Cu3Au(111) deposited on SnO2(110) by ML-r2SCAN+rVV10 (remark: this method failed a lab check) → interfacial work of separation 1.5 J m-2
W(110) deposited on Ni2B(112) by ML-r2SCAN+rVV10 (remark: this method failed a lab check) → interfacial work of separation 5.1 J m-2
Ir(111) deposited on β-silicon nitride-type Si3N4(10−10) by ML-r2SCAN+rVV10 (remark: this method failed a lab check) → interfacial work of separation 2.4 J m-2
Nb(110) on MgWO4(010) (wolframite structure) by ML-r2SCAN+rVV10 (remark: this method failed a lab check) → interfacial work of separation 1.5 J m-2
Ir(111) deposited on Al-ended V2AlC(0001) by ML-r2SCAN+rVV10 (remark: this method failed a lab check) → interfacial work of separation 4.9 J m-2
Tl(0001) deposited on Sr-ended SrZrO3(010) by ML-r2SCAN+rVV10 (remark: this method failed a lab check) → interfacial work of separation 0.6 J m-2
Rh(111) on TaB(111) (CrB structure) by ML-r2SCAN+rVV10 (remark: this method failed a lab check) → interfacial work of separation 5.3 J m-2
Au(001) deposited on PtSi(210) by ML-r2SCAN+rVV10 (remark: this method failed a lab check) → interfacial work of separation 2.4 J m-2
TiAl(101) deposited on BaSO4(001) by ML-r2SCAN+rVV10 (remark: this method failed a lab check) → interfacial work of separation 0.6 J m-2
V(110) deposited on Ta3N5(110) by ML-r2SCAN+rVV10 (remark: this method failed a lab check) → interfacial work of separation 3.4 J m-2
Al3Sc(111) deposited on MgF2(101) by ML-r2SCAN+rVV10 (remark: this method failed a lab check) → interfacial work of separation 0.6 J m-2
Cd(0001) deposited on OsO2(110) by ML-r2SCAN+rVV10 (remark: this method failed a lab check) → interfacial work of separation 1.5 J m-2
V(110) on Si-ended Mo3Si(110) (A15 structure) by ML-r2SCAN+rVV10 (remark: this method failed a lab check) → interfacial work of separation 4.8 J m-2
Pb(001) deposited on Sr-ended SrVO3(001) by ML-r2SCAN+rVV10 (remark: this method failed a lab check) → interfacial work of separation 0.6 J m-2
Au(111) deposited on ThO2(111) by ML-r2SCAN+rVV10 (remark: this method failed a lab check) → interfacial work of separation 0.8 J m-2
Tl(0001) deposited on Ta2O5(110) by ML-r2SCAN+rVV10 (remark: this method failed a lab check) → interfacial work of separation 0.6 J m-2
Ag(001) deposited on Ta3N5(110) by ML-r2SCAN+rVV10 (remark: this method failed a lab check) → interfacial work of separation 1.1 J m-2
Cd(0001) deposited on Ti2N(111) by ML-r2SCAN+rVV10 (remark: this method failed a lab check) → interfacial work of separation 1.7 J m-2
Pb(111) on Sr-ended SrHfO3(010) (orthorhombic perovskite structure) by ML-r2SCAN+rVV10 (remark: this method failed a lab check) → interfacial work of separation 0.5 J m-2
Ga(010) deposited on LaGaO3(120) by ML-r2SCAN+rVV10 (remark: this method failed a lab check) → interfacial work of separation 1.1 J m-2
Co(0001) on Si-ended CoSi(111) (FeSi structure) by ML-r2SCAN+rVV10 (remark: this method failed a lab check) → interfacial work of separation 3.8 J m-2
Li(110) deposited on MoB(112) by ML-r2SCAN+rVV10 (remark: this method failed a lab check) → interfacial work of separation 2.4 J m-2
La(111) deposited on Li2O(110) by ML-r2SCAN+rVV10 (remark: this method failed a lab check) → interfacial work of separation 1.2 J m-2
Al3Sc(111) on MoO2(100) (tugarinovite structure) by ML-r2SCAN+rVV10 (remark: this method failed a lab check) → interfacial work of separation 2.1 J m-2
Pb(111) deposited on TaB(111) by ML-r2SCAN+rVV10 (remark: this method failed a lab check) → interfacial work of separation 1.8 J m-2
Bi(0001) on TiSi-ended Ti5Si3(0001) (Mn5Si3 structure) by ML-r2SCAN+rVV10 (remark: this method failed a lab check) → interfacial work of separation 1.3 J m-2
Ca(001) deposited on Al2SiO5(001) by ML-r2SCAN+rVV10 (remark: this method failed a lab check) → interfacial work of separation 1.6 J m-2
Ta(110) deposited on BeO(11−20) by ML-r2SCAN+rVV10 (remark: this method failed a lab check) → interfacial work of separation 1.2 J m-2
Al3Sc(111) deposited on BaWO4(001) by ML-r2SCAN+rVV10 (remark: this method failed a lab check) → interfacial work of separation 0.7 J m-2
NiAl(110) deposited on layered boron nitride-type BN(0001) by ML-r2SCAN+rVV10 (remark: this method failed a lab check) → interfacial work of separation 0.3 J m-2
In(101) deposited on SnO2(110) by ML-r2SCAN+rVV10 (remark: this method failed a lab check) → interfacial work of separation 1.3 J m-2
Cu(001) deposited on B-ended MgB2(10−14) by ML-r2SCAN+rVV10 (remark: this method failed a lab check) → interfacial work of separation 2.6 J m-2